Machine-learning estimates, not calculations

| Formula | Method | Remark | Work of separation [J/m²] |
|---|---|---|---|
| Fm-3m KCl(100) on I41/amd TbVO4(110) | ML-estimated r2SCAN+rVV10 | - | 0.4 |
| Cmcm ScGe2(021) on R-3m PtCoO2(01-12) | ML-estimated r2SCAN+rVV10 | - | 2.1 |
| Li(110) on an Al-terminated 211 MAX-type Ta₂AlC(0001) substrate | ML-estimated r2SCAN+rVV10 | this method has passed no lab check, and failed one on pairs that react | 1.9 |
| tetragonal Sn(100)/cubic Cs₂GeF₆(110) | ML-estimated r2SCAN+rVV10 | this method failed a lab check: work of separation | 0.3 |
| orthorhombic CoGe₂(111)/cubic SrO(100) | ML-estimated r2SCAN+rVV10 | this method failed a lab check: work of separation | 0.9 |
| anti-PbCl2-type Cs₂S(100)/cubic PbTe(100) | ML-estimated r2SCAN+rVV10 | - | 0.3 |
| hexagonal Nb₃S₄(10-10)/TiSi₂(111) [Fddd] | ML-estimated r2SCAN+rVV10 | - | 1.6 |
| cubic ScAl₃(110)/rhombohedral CuFeO₂(01-12) | ML-estimated r2SCAN+rVV10 | this method failed a lab check: work of separation | 1.9 |
| orthorhombic PtSi(100)/trigonal BaMg₂Sb₂(10-11) | ML-estimated r2SCAN+rVV10 | this method failed a lab check: work of separation | 1.3 |
| Pm-3n Nb3Au(110) on Pm-3m ScAl3(110) | ML-estimated r2SCAN+rVV10 | - | 3.6 |
| Zr(0001) on a BaO-terminated cubic perovskite-type BaSnO₃(001) substrate | ML-estimated r2SCAN+rVV10 | this method failed a lab check: a work of adhesion's change between two substrates | 1.6 |
| hexagonal Cr₂AlC(0001)/orthorhombic FeAl₆(111) | ML-estimated r2SCAN+rVV10 | - | 4.3 |
| Pm-3m TmIn3(100) on P4/nmm PaAs2(001) | ML-estimated r2SCAN+rVV10 | - | 1.5 |
| rutile IrO₂(101)/tetragonal ZnGa₂Se₄(100) | ML-estimated r2SCAN+rVV10 | this method failed a lab check: work of separation | 0.6 |
| orthorhombic Ru₅Si₃(100)/Heusler Co₂FeSi(100) | ML-estimated r2SCAN+rVV10 | - | 4.9 |
| fcc Al(110)/β-PbF₂(110) | ML-estimated r2SCAN+rVV10 | this method failed a lab check: work of separation | 1 |
| P3121 Se(10-10) on I-42d CuGaSe2(110) | ML-estimated r2SCAN+rVV10 | - | 0.2 |
| cubic LaMg(100)/tetragonal Mo₂B(211) | ML-estimated r2SCAN+rVV10 | - | 2.9 |
| cubic Pd₃Sn(100)/tetragonal CdZnTe₂(001) [zincblende (100)] | ML-estimated r2SCAN+rVV10 | this method failed a lab check: work of separation | 1.7 |
| Pn-3m Cu2O(110) on Fm-3m Rb2Te(111) | ML-estimated r2SCAN+rVV10 | - | 1.1 |
| rutile RuO₂(100)/C15 MgCu₂(111) | ML-estimated r2SCAN+rVV10 | - | 3.3 |
| La(111) on NbC(001) (rock salt structure) | ML-estimated r2SCAN+rVV10 | this method has passed no lab check, and failed one on pairs that react | 2.5 |
| Fm-3m HfB12(110) on Fm-3m Cu(100) | ML-estimated r2SCAN+rVV10 | - | 3.8 |
| orthorhombic AuSn₄(001)/NaTl-type LiGa(111) | ML-estimated r2SCAN+rVV10 | - | 1.2 |